A fitted model's guesses for real and hypothetical materials (not calculations).

According to ML-r²SCAN, ThV2ZnCo3Ni8 (space group Pm) has a ρλ figure of merit along the worst transport axis of 36.5 ×10⁻¹⁶ Ω m². At the ML-r²SCAN level, ZrTaNb6Ni9 (space group I4/mmm) shows a ρλ figure of merit along the worst transport axis of 18.1 ×10⁻¹⁶ Ω m². At the ML-r²SCAN level, TiCuGe (space group I4/mmm) shows a ρλ figure of merit along the worst transport axis of 22.9 ×10⁻¹⁶ Ω m². At the ML-r²SCAN level, SrCaEu3Mg (space group P4/mmm) shows a ρλ figure of merit along the worst transport axis of 58 ×10⁻¹⁶ Ω m².